Rough figures, taken from calculations and perturbed at random

Calculations on Ge on Al's site next to Mg on Al's site in alpha-Al2O3 with approximate HSE06 yield a binding energy with pair and constituents neutral of 5.95 eV.